Learned estimates of DFT results for known or invented materials (not simulated directly).

According to ML-hybrid DFT (HSE06), a vacancy on the silver sublattice in AgGa$_2$PSe$_2$ (I$\bar{4}$m2, tetragonal) (remark: further charges may be stable) has an E(0/-1) - E$_{VBM}$ of 0.08 eV.
According to ML-r2SCAN with HSE06 band edges, C on O's site in YInO3 (P63cm) (remark: further charges may be stable) has an E(0/-1) - E$_{VBM}$ of 2.89 eV.
At the ML-r2SCAN+rVV10 with HSE06 band edges level, Fe on Hf's site in Tl2HfSe3 (P21/m) (remark: further charges may be stable) shows an E(0/-1) - E$_{VBM}$ of 0.02 eV.
At the ML-r2SCAN with HSE06 band edges level, a vacancy on the hydrogen sublattice in Na(SeO$_3$)(OH) (P$\bar{1}$, triclinic) (remark: further charges may be stable) shows an E(0/-1) - E$_{VBM}$ of 2.65 eV.
At the ML-r2SCAN with HSE06 band edges level, a vacancy on the tungsten sublattice in BWN$_3$ (P2$_1$/m, monoclinic) (remark: further charges may be stable) shows an E(0/-1) - E$_{VBM}$ of 1.60 eV.
At the ML-r2SCAN+rVV10 with HSE06 band edges level, a substitutional aluminum impurity at the tin site in BeCdSn$_2$As$_4$ (I$\bar{4}$, tetragonal) (remark: further charges may be stable) shows an E(0/-1) - E$_{VBM}$ of 0.01 eV.
At the ML-r2SCAN with HSE06 band edges level, a substitutional carbon impurity at the nitrogen site in Mg$_6$SbPN$_2$ (P4/mmm, tetragonal) (remark: further charges may be stable) shows an E(0/-1) - E$_{VBM}$ of 0.36 eV.
At the ML-r2SCAN with HSE06 band edges level, a substitutional manganese impurity at the scandium site in Ba$_3$Sc$_4$O$_9$ (R$\bar{3}$m, rhombohedral) (remark: further charges may be stable) shows an E(0/-1) - E$_{VBM}$ of 3.04 eV.
At the ML-r2SCAN with HSE06 band edges level, Pr on La's site in Ba2LaSbO6 (R-3) (remark: further charges may be stable; 4f levels left out) shows an E(0/-1) - E$_{VBM}$ of 5.17 eV.
According to ML-hybrid DFT (HSE06), Ag on Sn's site in Cu2CdSnTe4 (I-42m) (remark: further charges may be stable) has an E(0/-1) - E$_{VBM}$ of 0.14 eV.
According to ML-DD-RSH-CAM, a vacancy on the sulfur sublattice in Cs$_2$Li$_2$NpS$_4$ (C2/m, monoclinic) (remark: further charges may be stable) has an E(0/-1) - E$_{VBM}$ of 3.39 eV.
According to ML-r2SCAN+rVV10 with HSE06 band edges, a substitutional nitrogen impurity at the tellurium site in MgCd$_2$Te$_3$ (Cc, monoclinic) (remark: further charges may be stable) has an E(0/-1) - E$_{VBM}$ of 0.12 eV.
According to ML-hybrid DFT (HSE06), a substitutional aluminum impurity at the zinc site in Ca$_2$ZnN$_2$ (I4/mmm, tetragonal) (remark: further charges may be stable) has an E(0/-1) - E$_{VBM}$ of 1.28 eV.
At the ML-hybrid DFT (HSE06) level, a substitutional nickel impurity at the germanium site in BaZnGeS$_4$ (Fdd2, orthorhombic) (remark: further charges may be stable) shows an E(0/-1) - E$_{VBM}$ of 0.97 eV.
At the ML-r2SCAN with HSE06 band edges level, a substitutional niobium impurity at the zirconium site in scheelite ZrGeO$_4$ (remark: further charges may be stable) shows an E(0/-1) - E$_{VBM}$ of 5.47 eV.
According to ML-r2SCAN with HSE06 band edges, a substitutional lithium impurity at the calcium site in SrCa$_2$O$_3$ (P$\bar{3}$m1, trigonal) (remark: further charges may be stable) has an E(0/-1) - E$_{VBM}$ of 0.99 eV.